Machine-learning estimates, not calculations

Compound; Space group; System; Theory; Result
zircon-type ZrSiO₄; -; F_{O}–Ga_{Si} center; ML-estimated hybrid DFT (HSE06); Eb (energy cost of separating the pair) for (F_{O}–Ga_{Si})[0] from F_{O}[+1] + Ga_{Si}[-1] 0.94 eV
hafnium(IV) oxide; P2₁/c; diffusion of interstitial I, monoclinic, q=+1; surrogate DFT (r2SCAN); migration barrier 1.74 eV
2H-moly disulfide; -; Be_{Mo}–C_{S} center; estimated hybrid DFT (HSE06); Eb (energy cost of separating the pair) for (Be_{Mo}–C_{S})[-1] from Be_{Mo}[-1] + C_{S}[0] 0.93 eV
zinc-blende GaAs; F-43m; P on As's site next to interstitial Cr; surrogate hybrid DFT (HSE06); Eb (energy cost of separating the pair) for (P_{As}–Crᵢ)[+1] from P_{As}[0] + Crᵢ[+1] 0.14 eV